Interstitial In in NiInS2 (space group I-42d) (in the growth that favours it most) was studied in ML-r2SCAN with HSE06 band edges (remark: further charges may be stable), where its E_form at the VBM (q = 0) equals 3.15 eV.
Within ML-r²SCAN, Ta₂CrNi₂WC₂ (space group #156) is found to have a volume dependence of the magnetic moment, ∂ln m/∂ln V of 3.65.